Machine-learning estimates, not calculations

4H-SiC (P63mc), Be at a site normally held by C adjacent to B on the Si sublattice by ML-predicted HSE06 -> binding energy in the neutral charge state 2.02 eV
beta-Si3N4, Mg_Si-Na_Si pair by ML-HSE06 (remark: shallow levels aren't counted) -> ε(0/-1) above the valence band maximum 1.25 eV